Estimated by a model fitted to DFT

When rhombohedral ZnCO3(10-14) deposited on tetragonal CaO2(001) is calculated with estimated r2SCAN+rVV10, the interfacial work of separation is 0.41 J m⁻².
We ran estimated r2SCAN+rVV10 on trigonal SrMg2As2(0001) deposited on orthorhombic Ca3Ti2O7(100) and found that its interfacial work of separation is 1.35 J m⁻².